Rough figures, taken from calculations and perturbed at random

When a single B atom replacing Si immediately neighbouring a vacant Si site in 3C-SiC [F-43m] is calculated with approximate HSE06 (remark: B_Si–v_Si(+1) can rearrange into a lower defect; B_Si–v_Si(0) can rearrange into a lower defect; B_Si–v_Si can rearrange into a lower defect; at or just beyond a band edge in HSE06), the +1/0 ionization level above the VBM is 0.25 eV. When a single As atom replacing Ga and one As atom in place of a host Ga atom side by side in zinc-blende GaAs is calculated with approximate HSE06 (remark: the host may rearrange around As_Ga–As_Ga(0)), the +2/0 charge-state transition energy above the VBM is 0.86 eV. When Li on Ga's site in monoclinic Ga2O3 is calculated with approximate HSE06, the (0/-1) level measured from the valence band maximum is 1.39 eV. When P on Si's site next to interstitial O in α-quartz SiO2 is calculated with approximate HSE06 (remark: the host may rearrange around P_Si–O_i(-3); P_Si–O_i(-3) may not be converged; at or just beyond a band edge in HSE06), the ε(-1/-3) above the valence band maximum is 7.94 eV. We ran approximate HSE06 on substitutional fluorine on the oxygen sublattice next to an oxygen atom at an interstitial site in o-HfO2 [Pca21] (remark: the host may rearrange around F_O–O_i(+1); F_O–O_i(-1) has rearranged away from the named sites) and found that its +1/-1 level, VBM-referenced is 1.93 eV. When a nearest-neighbor pair of substitutional Ti on the Hf sublattice and a Ga_Hf substitution in HfZrO4 [Pc] (an ordered alloy) is calculated with approximate HSE06 (remark: the host may rearrange around Ga_Hf–Ti_Hf(+1)), the transition level above valence band (+1/0) is 0.7 eV.